1. Cs2NaNi2PtRhTe6 [C2/m]: ML-r2SCAN+rVV10 bulk modulus 34.8 GPa
2. amorphous Fe41B49Mo10: ML-DFT (r2SCAN) (remark: a learned potential made the glass) density 6.99 g/cm³
3. Pt2ZnB (102) surface [Pnma]: ML-DFT (r2SCAN) work function 4.95 eV
4. R-3m NaLuS2(10-14) on R-3m BaSiF6(11-20): ML-r2SCAN+rVV10 with HSE06 band edges valence offset (film less substrate) 5.06 eV
5. Ir2InP2 [I4/mmm]: ML-DFT (r2SCAN) formation energy -0.34 eV per atom
6. RaPt2 [Fd-3m], Pt/Ra site exchange, charge: 0: ML-DFT (r2SCAN) energy to exchange two nearby atoms 4.52 eV
7. In2CoCrO6 [R-3]: ML-r2SCAN+U mean electron effective mass 1.61 electron masses
8. NbCo2S4 [C2/m], Nb/Co site exchange, charge: 0: ML-DFT (r2SCAN) energy to exchange two nearby atoms 1.73 eV
9. Rb2Ba3Na4Sn2GeTe12 (102) surface [I-42m]: an ML model of the study of adsorption in HSE06+D4 (starting from r2SCAN's structures) adsorption energy of CO by HSE06+D4 -0.38 eV
10. Al3In3Ga9Te16Au [Cm]: ML-hybrid DFT (HSE06) estimated band gap 0.97 eV
11. Pm-3m KZnF3 (100)/Pnma N2Se3 (100) junction, lattice match 2: ML-r2SCAN+rVV10 with HSE06 band edges valence offset (film less substrate) -2.07 eV
12. Cd3Se2S [Cc], Sb substitutional on S: ML-hybrid DFT (HSE06) (remark: further charges may be stable) transition level above valence band (+1/0) 0.51 eV
13. In0.4375Al0.5625As0.5625P0.4375/AlAs heterojunction on a (110) InP substrate: ML-HSE06 + spin-orbit coupling (remark: this method failed a lab check) electron barrier from the first layer into the second 0.07 eV
14. ScBe2 [P-62m]: ML-DFT (r2SCAN) formation energy -0.09 eV per atom
15. P213 PtAl(100) on I-42d CuAlS2(101): ML-r2SCAN+rVV10 with HSE06 band edges (remark: this method failed a lab check) electron barrier 1.86 eV
16. VSi2 on O-terminated diamond(111): ML-r2SCAN with HSE06 band edges (remark: this method failed a lab check) electron barrier 2.79 eV
17. In0.0625Al0.0625Ga0.875As0.625P0.3125Sb0.0625/SiGe (Ge fraction 0.8125) heterojunction on a (001) Si0.25Ge0.75 substrate: ML-HSE06 + spin-orbit coupling (remark: this method failed a lab check) electron barrier from the first layer into the second -0.04 eV
18. WTe3 [P21/c]: ML-r2SCAN+rVV10, from the Fermi surface mean plasma frequency 1.74 eV
19. HfSnO4 [P21212], N substitutional on O: ML-hybrid DFT (HSE06) (remark: further charges may be stable) transition level above valence band (0/-1) 2.59 eV
20. Mn4GaGeN2 [P-6m2], neutral vacancy on the Ge sublattice, Ge-rich: ML-DFT (r2SCAN) formation energy 0.66 eV
21. CoZr4CrSi4 (121) surface [P4/m]: ML-DFT (r2SCAN) adsorption energy of H by r2SCAN -1.20 eV
22. Fm-3m CaF2(111) on Pm-3m TaIr3(110): ML-r2SCAN+rVV10 (remark: this method failed a lab check) work of separation 1.14 J/m²
23. cesium copper trichloride [C2/c]: ML-r2SCAN+rVV10 formation energy -1.46 eV per atom
24. LaNb2Ge2 (001) surface [I4/mmm]: ML-DFT (r2SCAN) work function 2.33 eV